Please note that all values here are machine-learned estimates of the indicated method's results, not actual calculations or measurements. Some random noise has been added.

This section concerns Sn at a site normally held by Ge sitting between the molybdenum film and the germanium(111) surface (remark: an idealized interface), whose segregation energy (energy change on moving the dopant from inside the semiconductor to its most stable interface site) in ML-predicted r2SCAN is about -0.20 eV.
The ML-predicted r2SCAN value of the segregation energy per dopant atom for Pd at an interstitial site at the interface that silicon(001) forms with TiPdGe (remark: an idealized interface) is -1.2 eV.
We consider the In_Ge substitutional defect located at the germanium(111)/nickel disilicide boundary (remark: an idealized interface), for which the ML-predicted r2SCAN segregation energy (dopant energy at the best interface site minus that inside the semiconductor) is about -0.1 eV.
Checked the ML-predicted r2SCAN segregation energy (negative when the best interface site is more stable than a site inside the semiconductor) for Se substituting for Si in the interfacial region of nickel monoboride/silicon(001) (remark: an idealized interface) and got -2.18 eV.
Q: What is the ML-predicted r2SCAN segregation energy (final minus initial energy as the dopant leaves the semiconductor interior for the best interface site) for the Ge-on-Si substitution located at the silicon(111)/ruthenium boundary (remark: an idealized interface)? A: -0.1 eV.
The ML-predicted r2SCAN functional places the dopant segregation energy for N substituting for Ge at the plane of contact between amorphous Ho0.7Si0.3O1.41N0.16 and germanium(001) (remark: an idealized interface; a learned potential made the glass) at -1.3 eV.
Evaluating the interfacial segregation energy (energy at the preferred interface site, taking the semiconductor interior as zero) for one Pd atom in an interstitial position at the buried interface of tungsten disilicide (MoSi2 type)-covered germanium(001) (remark: an idealized interface) with ML-predicted r2SCAN gives about -1.87 eV.
Question: For substitutional C on the Ge site at the junction of yttrium antimonide and germanium(001) (remark: an idealized interface), what is the dopant segregation energy in ML-predicted r2SCAN? Answer: -0.49 eV.
Applied to the yttrium dicarbide (relaxed from COD 1532420)/germanium(111) heterointerface hosting one C atom in place of a host Ge atom (remark: an idealized interface), ML-predicted r2SCAN gives the interface segregation energy as -1.3 eV.
If ML-predicted r2SCAN is used for one Ga atom in place of a host Si atom at the silicon(001) face beneath a layer of CaPb3 (remark: an idealized interface), the resulting segregation energy (negative when the best interface site is more stable than a site inside the semiconductor) is about -1.0 eV.
In the case of P occupying one Ge site at an interface site in the Ni2Ga3/germanium(001) stack (remark: an idealized interface), the interfacial segregation energy (energy at the preferred interface site, taking the semiconductor interior as zero) from ML-predicted r2SCAN is -0.97 eV.
Note on N on the Si sublattice at an interface site in the sodium (bcc)/silicon(001) stack (remark: an idealized interface): bulk-to-interface segregation energy with ML-predicted r2SCAN is about -2.2 eV.
Going by ML-predicted r2SCAN, the interface segregation energy for an interstitial Li atom at the CaPb3/silicon(001) interface (remark: an idealized interface) should be about -0.30 eV.
